Values estimated by a neural network for possibly hypothetical materials (not simulated directly)

Calculations on BiOCl monolayer/PtTe with ML-r2SCAN+rVV10 yield a unrelaxed work of separation of 0.2 J/m². Calculations on the 4H-SiC(000-1)–Sn<sub>4</sub>As<sub>3</sub> interface with ML-r2SCAN yield an interface energy of 1.5 J/m². Calculations on Cmce BaSiN2(010) on F-43m AlAs(110) with ML-r2SCAN+rVV10 with HSE06 band edges yield a valence offset (film less substrate) of 1.2 eV. Calculations on Co<sub>4</sub>ScS<sub>4</sub>(210) surface (No. 215) with an ML model of the study of adsorption in HSE06+D4 (starting from r2SCAN's structures) yield an adsorption energy of CH3 by HSE06+D4 of 0.5 eV.